Estimates, from a fitted model

Columns: ML-estimated band-gap energy [eV]; ML-estimated bulk modulus [GPa]; ML-estimated static dielectric constant; ML-estimated Youngs modulus [gigapascals]; ML-estimated rigidity modulus [gigapascals]
HfNa2O6Se = 3.82 111 17 168 68
BiCdFO2 = 3.09 72 24 76 28.4
Ba3CaCdSTe4 = 2.19 36.1 14 49.0 19.4
Ca3Si0.36Ge0.64O = 0.81 67 28 107 46.1
Sr0.2ErCd0.8CuTe3 = 1.08 39.9 16 51 19.8
BLiTe2 [R-3m] = 2.19 31.2 9 38.0 14.9
CeTmTe3 = 0.65 52 21 61 23.9
K2S0.96Se0.04 = 2.07 21.9 5.8 26.3 10.2
Cs2DyCu3Te3.98Pt0.02 = 1.24 28.9 11 40.9 16.2
Ni0.66Zn0.34O = 3.48 184 13 199 77
Al6PbS10 [P3121] = 3.20 35.1 13 52 20.8
O5STi2 [P21/c] = 2.45 70 19 101 39.1
NaTi0.6Tm0.4O2 = 1.92 102 15 165 66
BiIO3Se = 2.54 40.1 19 45.6 17.9
K0.5Tl0.5Se2As = 1.66 18.9 21 24.5 9.7
CsBi3Te5 [Pnma] = 0.14 24.6 70 35.6 14.1
Cs0.95K0.05MnBi [P4/nmm] = 0.46 19.1 14 27.7 11.3
BaCdO5Pr2 [I4/mcm] = 3.86 108 25 132 53
In0.97Ho0.03Se = 1.28 32.6 11 37.6 14.8
Zn3InC9O18 = 4.14 38.6 5.8 49.6 19.3
Mn2Fe6Ge7O25 = 2.27 139 12 144 54
GeNaPSe4 = 2.12 19.7 12 25.4 10.0
Tl2Cu2Sn0.92Ge0.08S4 = 1.46 37.2 19 45.1 17.7
MnSb2Se3.3O0.7 = 0.88 29.6 35 32.8 13.0
CuHgO6W2 = 1.56 93 19 95 37.0
GdCo2BO6 [Pnma] = 1.88 184 14 220 87
Sr3CrH0.22S0.4N2.6 = 0.79 69 15 87 34.4
Se5SnY2 = 0.85 67 21 76 29.7
Li0.3Na1.7O = 3.85 55 9 81 33.2
I2S4 [P21/c] = 2.14 10.5 6.5 16.7 6.6
Ga1.2In0.8SiPbSe6 = 2.03 33.6 19 43.2 16.7
Tl4N3F9 = 3.95 17.5 12 17.0 6.5